Machine-learning estimates, not calculations

We ran surrogate r²SCAN+rVV10 on Fm-3m TiC(100) on F-43m BP(110) (remark: this method failed a lab check: work of separation) and found that its work of separation is 1.82 J/m².
We ran surrogate r²SCAN+rVV10 on Ta4AlC3(0001) on a hexagonal CdSe(10-10) substrate (remark: this method failed a lab check: work of separation) and found that its work of separation is 1.9 J/m².
We ran surrogate r²SCAN+rVV10 on Mo5Si3(101) on a Cu(110) substrate and found that its work of separation is 3.57 J/m².
When YCu5(11-21) on a Ta(110) substrate is calculated with surrogate r²SCAN+rVV10, the work of separation is 3.59 J/m².
When Fe(100) on a TaN(11-20) [P-6m2] substrate is calculated with surrogate r²SCAN+rVV10, the work of separation is 4.2 J/m².
When Zr2Si(101) on a Ba4Sb2O(001) substrate is calculated with surrogate r²SCAN+rVV10 (remark: this method failed a lab check: work of separation), the work of separation is 1.22 J/m².
When Er(0001) on a HoNiSb(110) substrate is calculated with surrogate r²SCAN+rVV10 (remark: this method failed a lab check: work of separation), the work of separation is 2.47 J/m².
We ran surrogate r²SCAN+rVV10 on P6222 NbSi2(10-10) on Pm-3m Ni3Si(100) and found that its work of separation is 4.81 J/m².
We ran surrogate r²SCAN+rVV10 on Co2B(110) on a Re(10-10) substrate and found that its work of separation is 5.02 J/m².
When Pnma Ca3SiO(110) on R-3m Ba2NF(01-12) is calculated with surrogate r²SCAN+rVV10, the work of separation is 1.27 J/m².
When Cr2AlC(0001) on an InI(001) substrate is calculated with surrogate r²SCAN+rVV10 (remark: this method failed a lab check: work of separation), the work of separation is 1.62 J/m².
When Ta2Se(001) on a MgSb2O6(100) substrate is calculated with surrogate r²SCAN+rVV10 (remark: this method failed a lab check: work of separation), the work of separation is 0.46 J/m².
We ran surrogate r²SCAN+rVV10 on F-43m ScNiSb(100) on P212121 As2O5(100) and found that its work of separation is 2.6 J/m².
We ran surrogate r²SCAN+rVV10 on CaF2(110) on a NdGaO3(001) substrate and found that its work of separation is 1.26 J/m².
We ran surrogate r²SCAN+rVV10 on Fm-3m TaN(100) on P42/mnm MoO2(100) and found that its work of separation is 2.2 J/m².
When RuSi(100) on a Ho2O2Se(0001) substrate is calculated with surrogate r²SCAN+rVV10, the work of separation is 1.41 J/m².